Values estimated by a neural network for possibly hypothetical materials:

We ran ML-r²SCAN with HSE06's shift on a-La2O3–HfO2–SiO2 (38.9 mol% La2O3, 54.2 mol% HfO2, 6.9 mol% SiO2) (remark: a learned potential made the glass; this method failed a lab check) and found that its estimated Tauc bandgap E_g is 5.42 eV.
We ran ML-r²SCAN with HSE06's shift on amorphous Na47Si46P7 oxide (remark: a learned potential made the glass; this method failed a lab check) and found that its estimated Tauc bandgap E_g is 5.67 eV.
We ran ML-r²SCAN with HSE06's shift on a-Al2O3–HfO2–Li2O (82.2 mol% Al2O3, 13.1 mol% HfO2, 4.7 mol% Li2O) (remark: a learned potential made the glass; this method failed a lab check) and found that its estimated Tauc bandgap E_g is 5.88 eV.
We ran ML-r²SCAN with HSE06's shift on a-In3Ge24As73 (at.%) (remark: a learned potential made the glass; this method failed a lab check) and found that its estimated Tauc bandgap E_g is 0.78 eV.